Provenance: each value below was estimated by a machine-learned model emulating the named method, and none was calculated or measured. Some random noise has been added.

System: one Zn atom in an interstitial position and Au at an interstitial site in adjacent positions in the SiGe lattice; functional: estimated HSE06; neutral binding energy (referenced to the two isolated neutral defects, positive if pairing is favoured): 1.5 eV.
The estimated HSE06 neutral-pair binding energy for the Y_Ge substitutional defect and the Ta interstitial in adjacent positions in the SiGe, ordered as zinc blende (the real alloy is random) lattice is 2.24 eV.
The estimated HSE06 value of the attachment energy (one extra neutral interstitial joining a neutral cluster, positive if bound) for an extra Nb atom between lattice sites trapped by a vacancy with two Sn on neighbouring lattice sites in Si is 2.43 eV.
The binding energy (separated minus paired, all defects neutral) for a substitutional vanadium atom as a nearest neighbour of interstitial Fe in germanium, according to estimated HSE06, is 1.9 eV.
For N at an interstitial site trapped by the vacancy-centred C2V cluster in Si (remark: all defects neutral), the estimated HSE06 binding energy of the added interstitial is 3.0 eV.
Based on estimated HSE06, the defect-pair binding energy (all species neutral, positive for attraction) for S at an interstitial site and the Ru interstitial side by side in SiGe, ordered as zinc blende (the real alloy is random) is estimated at about 1.0 eV.
We report the estimated HSE06 pair dissociation energy (energy needed to split the neutral pair into isolated neutral defects) for the nearest-neighbour configuration of P occupying one Ge site and the Pd_Si substitutional defect in SiGe, ordered as zinc blende (the real alloy is random) as 1.9 eV.
Going by estimated HSE06, the pairwise binding energy for a complex of the Co interstitial and the Nb interstitial at nearest-neighbour separation in silicon (remark: all defects neutral) should be 1.54 eV.
